None of the values below was calculated or measured; each is a machine-learned estimate of what the named method would yield. Some random noise has been added.

If you need the segregation energy for an interstitial Cr atom at the interface that Ge(001) forms with amorphous SiO2 (remark: an idealized interface; a learned potential made the glass), ML-predicted r2SCAN gives -1.5 eV.
For the Pt_i defect where amorphous Ta0.6Si0.4O2.3 meets Si(001) (remark: an idealized interface; a learned potential made the glass), the best-site segregation energy (interface minus semiconductor interior) expected from ML-predicted r2SCAN is -0.5 eV.
We report the ML-predicted r2SCAN+rVV10 film-substrate work of separation (including relaxation, with the impurity remaining on the surface where it is more stable) for the Au(111)/Nb-ended NbB2(0001) (aluminium diboride structure) stack with an amount of H equivalent to 3/4 ML between the layers (remark: this method has passed no lab check, and failed one on pairs that react) as about 1.99 J/m2.
The pairing energy (isolated neutral defects minus neutral pair, positive if bound) for a complex of Al at a site normally held by Ge and interstitial O at nearest-neighbour separation in SiGe (F-43m), according to ML-predicted HSE06, is about 1.2 eV.
For an interface between Lu and Si(111) containing the Sc_i defect (remark: an idealized interface), the segregation energy expected from ML-predicted r2SCAN is -2.7 eV.
Evaluating the relaxed adhesion energy (work per area to split the interface, minimized over which surface keeps the impurity) for Pt(111) in contact with α-cristobalite-type SiO2(001) across an interface containing 10.4 atoms of S per square nanometre (remark: not checked against measurements) with ML-predicted r2SCAN gives 0.35 J/m2.
Next is SiGe containing an interstitial C atom and In at a site normally held by Ge as nearest neighbours, where ML-predicted HSE06 puts the binding energy (neutral pair relative to its separate neutral parts, positive if bound) at about 1.1 eV.
We report the ML-predicted HSE06 total binding energy (energy released on assembling the neutral cluster from isolated neutral defects) for a single SGe3V defect in Si as 4.2 eV.
Within ML-predicted r2SCAN, the relaxed work of adhesion for rock salt-type TiN(110) covered first with P at 7.9 atoms per nm² and then with Ba(110) (remark: not checked against measurements) comes to about 1.1 J/m2.
If you need the interface segregation energy (lowest-energy interface site minus semiconductor bulk site) for substitutional Sb on the Si site at the interface of Si(111) with an overlayer of W5Si3 (remark: an idealized interface), ML-predicted r2SCAN gives about -0.53 eV.
Within ML-predicted HSE06, the interstitial binding energy (relative to the existing neutral cluster and a distant neutral interstitial, positive if bound) for a dopant-vacancy complex of composition AsV in silicon after capturing the Hf_i defect comes to 3.8 eV.
Density functional theory with ML-predicted HSE06 puts the binding energy (energy released when two neutral defects form a neutral pair) for H at an interstitial site directly beside the As_O substitutional defect in wurtzite ZnO at 2.2 eV.
ML-predicted HSE06 sequential binding energy (energy with which the preformed neutral cluster holds one further neutral interstitial) for one Cr atom in an interstitial position trapped by the vacancy-dopant cluster C2V in germanium: about 4.4 eV.
With ML-predicted r2SCAN, the dopant segregation energy for the Sc_i defect at the boundary between Si(111) and a film of Pb (fcc) (remark: an idealized interface) is -2.5 eV.
According to ML-predicted HSE06, the capture energy (drop in energy on adding one neutral interstitial to the neutral cluster) for an extra Mn atom between lattice sites added to the vacancy-dopant cluster Sn3V in Ge equals 2.2 eV.
With exchange and correlation described by ML-predicted r2SCAN, the segregation energy per dopant atom for the Nb3Ge/Ge(111) heterointerface hosting Hf at an interstitial site (remark: an idealized interface) is -2.50 eV.
